Estimates for ideal, clean interfaces

compound & functional & remark & work of separation [J/m^2] \\
\hline
cubic C (111) covered by Sn (101) & estimated r2SCAN+rVV10 & this method failed a lab check: work of separation & 3.31 \\
Sr(111) on HfO2(110) (polar orthorhombic hafnia structure) & estimated r2SCAN+rVV10 & this method failed a lab check: a work of adhesion's change between two substrates & 1.46 \\
P4/nmm SnO(001) on P-3m1 HfSe2(0001) & estimated r2SCAN+rVV10 & - & 0.26 \\
Pm-3m LaMg(110) on P63/mmc PtSn(10-10) & estimated r2SCAN+rVV10 & - & 2.68 \\
NaMgAs (001) covered by YVO$_4$ (110) & estimated r2SCAN+rVV10 & - & 0.45 \\
ZrGe (001) covered by Nb$_3$Si$_2$ (110) & estimated r2SCAN+rVV10 & - & 3.18 \\
Sc$_3$InN (100) covered by TiAl (110) & estimated r2SCAN+rVV10 & - & 2.36 \\
Sb (01-15) covered by Mo$_5$Si$_3$ (101) & estimated r2SCAN+rVV10 & - & 2.33 \\
Pnma Ni2Si(100) on C2/c YNbO4(010) & estimated r2SCAN+rVV10 & this method failed a lab check: work of separation & 1.3 \\
Nb$_2$B$_3$ (010) covered by ThN (100) & estimated r2SCAN+rVV10 & - & 2.31 \\
Zn (0001) covered by Ti$_3$O (0001) & estimated r2SCAN+rVV10 & - & 3.06 \\
KTbS$_2$ (10-14) covered by Pt$_2$Si (112) & estimated r2SCAN+rVV10 & this method failed a lab check: work of separation & 1.07 \\
A15 W (111) covered by CuAu (110) & estimated r2SCAN+rVV10 & - & 4.25 \\
MgO (100) covered by Tc (10-10) & estimated r2SCAN+rVV10 & this method failed a lab check: work of separation & 1.09 \\
YB$_6$ (111)–Al (001) interface & estimated r2SCAN+rVV10 & this method has passed no lab check, and failed one on pairs that react & 1.63 \\
SrTiN$_2$ (001) covered by Y$_3$Ge$_5$ (011) & estimated r2SCAN+rVV10 & this method failed a lab check: work of separation & 1.15 \\